All values below are estimates from a machine-learned model of what the named method would give, not calculations or measurements. Some random noise has been added.

With the ML-estimated HSE06 functional, the pair binding energy (neutral charge states, negative if unbound) for a single Ag atom replacing Zr and Al substituting for Hf side by side in Hf0.5Zr0.5O2 in hafnia's polar orthorhombic form, with Hf and Zr in alternate (001) planes works out to 0.3 eV.
What does ML-estimated r2SCAN give for the dopant segregation energy (positive if the dopant prefers the semiconductor interior to every interface site) of one Pd atom in an interstitial position at the interface that SiGe(001) forms with amorphous Al0.6Hf0.4O1.7 (remark: an idealized interface; a learned potential made the glass)? 0.1 eV.
Our ML-estimated HSE06 estimate of the binding energy for the 1NN complex of the B interstitial with interstitial Ni in HfSiO4 (I41/amd) (remark: all defects neutral) is 1.5 eV.
The predicted binding energy (separated minus paired, all defects neutral) for substitutional Zn on the Ge site with Cu at a site normally held by Si as its nearest neighbour in SiGe, ordered as zinc blende (the real alloy is random), using ML-estimated HSE06, is 0.9 eV.
If you need the work of adhesion (energy per area to part the interface into relaxed surfaces, leaving the impurity where the energy is lower) for a layer of Ru(0001) on a substrate of TiSi2(010) (C54 structure) with 6.2 atoms/nm² of S sandwiched between them (remark: this method has passed no lab check, and failed one on pairs that react), ML-estimated r2SCAN+rVV10 gives 2.39 J/m2.
With ML-estimated r2SCAN+rVV10, the work of adhesion (energy per area to part the interface into relaxed surfaces, leaving the impurity where the energy is lower) for the Cr(110)/N-ended antiperovskite-type Ti3AlN(001) stack with 5.9e14 atoms/cm² of N between the layers (remark: this method has passed no lab check, and failed one on pairs that react) is about 1.9 J/m2.
For reference, the ML-estimated HSE06 binding energy (energy released when two neutral defects form a neutral pair) for interstitial Mn with one Cl atom in place of a host As atom as its nearest neighbour in BAs (F-43m) is about 1.4 eV.
As for Pt(001) on SrHfO3(001) (orthorhombic perovskite structure) with 9.6 atoms/nm² of C where the two meet (remark: not checked against measurements), the relaxed separation work (lower of the values for leaving the impurity on the film or on the substrate) with ML-estimated r2SCAN comes out at 1.0 J/m².
In ML-estimated HSE06, the pair binding energy (neutral charge states, negative if unbound) associated with interstitial Zn as a nearest neighbour of Au on the Si sublattice in Si is 1.38 eV.
In ML-estimated r2SCAN, the work of separation (relaxed separated slabs minus the joined interface, per unit area, with the impurity on its preferred side) associated with the Pd(111)/PtCoO2(01-12) (delafossite structure) stack with C at an areal density of 8.7 nm^-2 between the layers (remark: not checked against measurements) is about 1.7 J/m2.
If you need the pairwise binding energy for a pair of adjacent defects in Si2N2O comprising Ni occupying one N site and one C atom in place of a host N atom (remark: all defects neutral), ML-estimated HSE06 gives about 2.0 eV.
In the ML-estimated r2SCAN+rVV10 description of Ni(111) bonded to rutile-type RuO2(110) with 2/3 ML of S in between (remark: this method has passed no lab check, and failed one on pairs that react), the relaxed work of separation is about 0.46 J/m².
At the ML-estimated r2SCAN level, the best-site segregation energy for an extra F atom between lattice sites sitting between the amorphous Al2Mg2O5 film and the Si(001) surface (remark: an idealized interface; a learned potential made the glass) is -2.70 eV.
Next is the nearest-neighbour pair of the Se-on-S substitution and an interstitial Ni atom in bulk 2H-MoS2 (remark: all defects neutral), where ML-estimated HSE06 puts the pair binding energy at 0.0 eV.
Modelling Ag(001) on SiO2(111) (α-cristobalite structure) with F at a coverage of 2/3 ML where the two meet (remark: not checked against measurements) with ML-estimated r2SCAN, one finds that the impurity-modified work of separation is 0.9 J/m2.
We consider Fe at an interstitial site at the boundary between SiGe(110) and a film of PtGa2 (fluorite type) (remark: an idealized interface), for which the ML-estimated r2SCAN interfacial segregation energy (energy at the preferred interface site, taking the semiconductor interior as zero) is about -2.21 eV.
Applied to SiC (F-43m) containing one Ta atom in an interstitial position and the C_i defect as nearest neighbours, ML-estimated HSE06 gives the binding energy (neutral pair relative to its separate neutral parts, positive if bound) as about 2.1 eV.
Within ML-estimated r2SCAN+rVV10, the separation energy per unit area (after relaxation, impurity kept on the side that minimizes the energy) for the TiAl(101)/Ti-ended Ti5Si3(10-11) (Mn5Si3 structure) junction incorporating 13.1 atoms/nm² of O (remark: this method has passed no lab check, and failed one on pairs that react) comes to about 2.7 J/m².
